- triclinic Ba2SrMg3P2O8F6 (P1): ML-r²SCAN and HSE06 εs 9.9
- orthorhombic KCaSb (Pnma): ML-r²SCANh εs 10.4
- tetragonal strontium magnesium disilicate (P-421m): ML-r²SCAN+U, with HSE06's ε∞ εs 7.7
- monoclinic Mn2O(BO3) (P21/c): ML-r²SCAN+U, with HSE06's ε∞ εs 10.8